1. TiLiCo4Sb2 (11-20) surface (R-3m): ML-DFT (r2SCAN) work function 4.2 eV
2. SrScPt (2 0 1) surface (Pnma): ML-r²SCAN+rVV10 work function 2.7 eV
3. Nb2Pt3Ge (10-10) surface (P6_3/mmc): ML-DFT (r2SCAN) work function 4.8 eV
4. Mg2MnN2 (I4/mmm), (001) surface: ML-r²SCAN+rVV10 work function 2.9 eV
5. Al5S8 (C2/m), (001) surface: ML-r²SCAN+rVV10 work function 6.5 eV
6. LiPt2Ag (1 0 1) surface (I4/mmm): ML-r²SCAN+rVV10 work function 4.1 eV
7. Ag7TlSe (I4/mmm), (110) surface: ML-r²SCAN+rVV10 work function 4.3 eV
8. La3Au4Al2 (1 0 0) surface (C2/m): ML-DFT (r2SCAN) work function 2.7 eV